Estimates, from a fitted model

# ML-estimated Debye temperature [K]; ML-estimated volume per atom [Å³ per atom]; ML-estimated thermal conductivity [W/(m K)]
YAlIrSe$_{5}$: 230, 23, 1.24
Ti$_{0.23}$Ta$_{0.77}$C: 640, 10.8, 44.9
K6Sr3Zn6P8: 300, 25, 2.09
LaCu$_{5}$: 270, 15.9, 31.6
BaCrNiAs$_{2}$: 270, 21, 9.1
Pt$_{4}$AuGe$_{3}$: 210, 16.0, 14.2
Dy$_{2}$Mn$_{3}$Si$_{5}$ (space group No. 128): 470, 15.4, 3.68
Mo$_{3}$PtC$_{2}$: 460, 12.0, 15.2
In3AuSe6: 170, 27, 0.83
Hf$_{2}$Ag$_{3}$F$_{11}$: 210, 13.6, 0.96
VGe2Pd2 (space group Cc): 270, 15.1, 2.73
Ca0.99Cl0.01Zn2: 290, 21, 30.5
Hf$_{2}$Pt$_{0.83}$Fe$_{0.17}$: 200, 19.3, 4.02
Zr$_{0.464}$P$_{0.116}$Ni$_{0.36}$Se$_{2}$: 210, 22, 2.15
YIrSi3: 380, 16.9, 21.5
In$_{0.1}$Sn$_{0.9}$Te: 190, 32, 1.58
Fe$_{3}$La: 250, 17.1, 7.4
LuCoRu$_{2}$: 280, 15.5, 22.1
LuPdAg$_{4}$: 220, 17.9, 60
Ca2.98Pr0.02Ge9B36C: 810, 10.5, 13.5
Mo$_{1.5}$Re$_{3.5}$Si$_{3}$: 340, 13.9, 11.7
Nd5Co19Be6: 310, 13.3, 14.2
SrCdF: 230, 23, 17.8
LaGa$_{2}$Co: 270, 19.5, 7.4